* ZnAsAlGeN4 (I-4, #82): ML-r2SCANh estimated bandgap energy 2.7 eV
* Ag2La3B9 (Immm, #71): ML-r²SCAN estimated bandgap energy 0.0 eV